Machine-learning estimates, not calculations

{"compound": "rock-salt indium monotelluride (100) covered by hexagonal BaAg5(10-10)", "method": "estimated r2SCAN+rVV10", "work of interfacial separation [J m-2]": 1.2}
{"compound": "antifluorite potassium sulfide (111) covered by rhombohedral nickel titanate (0001)", "method": "estimated r2SCAN+rVV10", "work of interfacial separation [J m-2]": 1.6}
{"compound": "tetragonal magnesium silicon arsenide (001) covered by perovskite Ti3AlC(100)", "method": "estimated r2SCAN+rVV10", "remark": "this method failed a lab check: work of separation", "work of interfacial separation [J m-2]": 2.4}
{"compound": "interface between thallium(0001) and VSi-terminated trivanadium silicide (001) (A15 structure)", "method": "estimated r2SCAN+rVV10", "remark": "this method has passed no lab check, and failed one on pairs that react", "work of separation (WoS) [J m-2]": 1.9}